Properties predicted by machine learning for possibly hypothetical materials.

compound	method	remark	tensile modulus [GPa]
amorphous In17P5Te29S49	ML-r2SCAN+rVV10	a learned potential made the glass	24.9
non-crystalline Cu₆₉Ti₃₁ (at.%)	ML-r²SCAN	a learned potential made the glass; the modulus is about 15% above a fully relaxed glass's	99
Si₀.₈₄Mg₀.₁₆O₁.₄₅N₀.₂₆ glass	ML-r2SCAN+rVV10	a learned potential made the glass	94
Nb₂O₅–BaO glass (81.8 mol% Nb₂O₅, 18.2 mol% BaO)	ML-r2SCAN+rVV10	a learned potential made the glass	61